1. CaCu2Al10 [#69]: ML-r²SCAN shear modulus 40 GPa
2. Zn3CrGe2 [#11], (10-1)-oriented surface: ML-RPBE adsorption energy of H by RPBE 0.1 eV
3. Rb3Y2SbTe6 [#12]: ML-r²SCAN mean lattice thermal conductivity with one isotope of each element at 300 K by the Boltzmann equation in r2SCAN 1.2 W/(m K)
4. bilayer CrTeI: ML-r2SCAN+rVV10 (remark: this method failed a lab check) work of separation 0.25 J/m²
5. Np3Mn4Pb2O18 [C2/m]: ML-r2SCAN+U predicted band gap 0.5 eV
6. KNaBa2(BO3)2 [#12]: ML-r2SCAN+U, with HSE06's ε∞ static dielectric constant 10
7. RuAl(110) on zabuyelite-structured Li2CO3(001): ML-r2SCAN+rVV10 with HSE06 band edges electron barrier 3.8 eV
8. GaP/Al0.25Ga0.75As0.0625P0.9375 on AlP(001): ML-HSE06 + spin-orbit coupling (remark: this method failed a lab check) hole barrier from the first layer into the second 0.1 eV
9. glassy (SiO2)0.67(GeO2)0.21(HfO2)0.12: ML-r2SCAN+rVV10 (remark: a learned potential made the glass) density 3.2 g/cm³
10. In0.4375Ga0.5625As/In0.375Al0.5Ga0.125As on InP(110): ML-HSE06 + spin-orbit coupling (remark: this method failed a lab check) hole barrier from the first layer into the second 0.2 eV
11. Tb3Pt4Ga4 [#71]: ML-r²SCAN plasma frequency 3.9 eV
12. Zr4Co3NiO12 [P4/mmm], at 300 K: ML-r2SCAN+U isotopically pure lattice thermal conductivity 5 W/(m K)
13. SrPb2NdGaTi3O12 [#1], Fe on the Ti site: an ML model of the study of a defect (r2SCAN, against HSE06's band edges, with one trapped carrier's self-interaction removed) (remark: further charges may be stable) defect's formation energy in mid-gap, under the growth that favours it 0.0 eV
14. ScPtP [#11], (001)-oriented surface: ML-BEEF-vdW, on RPBE's structures adsorption energy of O by BEEF-vdW -0.3 eV
15. InScS3 [#11], Mg on the Sc site: ML-HSE06 (remark: further charges may be stable) transition level above valence band (0/-1) 0.2 eV
16. Na3Fe3Sn2Ir [#55]: ML-r²SCAN mean linear thermal expansion at 300 K 21 ppm/K
17. W(110) on rutile-structured ZnF2(100): ML-r2SCAN+rVV10 with HSE06 band edges electron barrier 1.6 eV
18. Cu2BeGeS4 [#121], (110)-oriented surface: ML-r²SCAN surface energy 0.6 J/m²
19. Pd8PtSb2 [Immm]: ML-r²SCAN plasma frequency 3.9 eV
20. LaAl0.75Sc0.25O3/K0.5Na0.5Ta0.5Nb0.5O3 heterojunction on SrTiO3(001): an ML model of a dielectric-dependent hybrid + spin-orbit coupling (remark: this method failed a lab check) hole barrier from the first layer into the second 0.1 eV
21. Ag2GeTe2Se [Cmc21]: ML-r²SCAN electronic permittivity by r2SCAN 13
22. Mg3Si2 [#167], (01-12)-oriented surface: ML-r²SCAN work function 3.7 eV
23. cubic LaSn3(110)/cubic Mg2Ge(111) interface: ML-r2SCAN+rVV10 (remark: this method failed a lab check) work of separation 1.0 J/m²
24. Zr3PdZn2 [#123], (110)-oriented surface: ML-r²SCAN surface energy 1.7 J/m²